Surrogate-model predictions (not simulated directly).

ML-r²SCAN gives a-Ge20.1Al9.2Ta4.8O65.9 (remark: a learned potential made the glass) an estimated gap with tail states of 3.73 eV.
ML-r2SCAN+rVV10 with HSE06 band edges predicts that P-4m2 AlGaP2(100) [zincblende (110)] contacted by Im-3m Ta(110) (remark: this method failed a lab check) has an electron injection barrier of 0.73 eV.
ML-r2SCAN+rVV10 with HSE06 band edges gives C2/c Ta2O5(111) on F-43m ScAuSn(110), fit 2 a valence band offset Ev(film) − Ev(substrate) of -4.23 eV.
ML-r²SCAN gives Y9HgNbMo5O32 (P2) (temperature: 300) an isotropic average of the lattice thermal conductivity tensor at 300 K without isotopic disorder (phonon Boltzmann equation, r2SCAN meta-GGA) of 1.59 W m⁻¹ K⁻¹.
ML-r²SCAN predicts that KHf(CO3)(PO4) (P21) has a shear modulus of 25.4 GPa.
ML-r2SCAN+rVV10 gives Sc2SeS2 (R-3m) (temperature: 300) an isotropic average of the lattice thermal conductivity tensor at 300 K without isotopic disorder (phonon Boltzmann equation, r2SCAN meta-GGA) of 8.8 W m⁻¹ K⁻¹.
ML-HSE gives Sr10Mg2H3N7 (R-3m) an estimated bandgap energy of 1.98 eV.
ML-r²SCAN gives NbMgAl (Cmcm) a bulk modulus of 101 GPa.